Surrogate-model predictions

Q: What does estimated HSE give for the Al_Hf-F_i complex in ferroelectric orthorhombic HfO2?
A: The binding energy (positive if they attract) (Fermi level at mid-gap) is 0.2 eV.

Q: What does ML-HSE give for the Co_i-Na_i complex in 4H-SiC?
A: The binding energy (positive if they attract) (Fermi level at mid-gap) is -0.21 eV.